At the ML-r²SCAN level, NiLu6Sb2O14 in #111 shows a bulk modulus of 152 GPa.
At the ML-r²SCAN level, V6AlP in Pm-3 shows a plasma energy ħω_p of 3.34 eV.
According to ML-r²SCAN, ZrMn3 in Pm-3m has an electron-phonon resistivity at 300 K of 45.6 μΩ-cm.
According to ML-r²SCAN with HSE06 band edges, a PtSn2/AlGaSb2(110) stack (remark: this method failed a lab check) has a Schottky barrier to the conduction band of 0.51 eV.
According to ML-r²SCAN, Co2NiO4 in P4122 has an estimated bandgap energy of 0.25 eV.
At the ML-HSE06 level, Cd3TeS2 in #44 shows an estimated bandgap energy of 1.50 eV.
According to ML-r²SCAN+rVV10, a lead fluoride (111) (Fm-3m)/indium(I) iodide (010) (Cmcm) junction (remark: this method failed a lab check) has a work of separation per unit area of 0.35 J m-2.
At the ML-r²SCAN+rVV10 level, the Cd–Mg antisite pair in Cd2Zn2MgSe5 in #119 (charge: 0) shows a formation energy of a close antisite pair of -0.07 eV.
At the ML-r²SCAN+rVV10 level, a (0001)-oriented Pb3Np2Li3Br3Cl12 surface in #167 shows an E_surf of 0.20 J m-2.
According to ML-r²SCAN+U, CoSnSeO6 in P2221 has an estimated bandgap energy of 1.64 eV.
At the ML-r²SCAN with hybrid band edges level, the ML tungsten disulfide/Hf2Ta2O9 interface (remark: a learned potential made the glass; this method failed a lab check) shows a conduction-band offset ΔEc (Hf2Ta2O9 minus WS2) of 1.15 eV.
According to ML-r²SCAN, non-crystalline H26N22In44B8 (density 2.419 g/cm³) (remark: a learned potential made the glass) has a zero-frequency dielectric constant of 18.8.
At the ML-HSE06 level, BiAsS3 in #33 shows an estimated bandgap energy of 1.90 eV.
According to ML-r²SCAN+rVV10 with HSE06 band edges, Mg-site Li in ZnCd2MgSe4 in #82 (remark: further charges may be stable) has a (0/−) level relative to the valence band maximum of 0.33 eV.
At the ML-r²SCAN level, RuZnYBaO6 in #2 shows an effective mass of electrons of 4.7 mₑ.
At the ML-HSE06 level, C28H16Na2F8Sb2O10 in #2 shows an estimated bandgap energy of 3.99 eV.